amorphous Si67B19Al14 oxynitride with 63% N / ML-r2SCAN (remark: a learned potential made the glass) / zero-frequency dielectric constant 6.9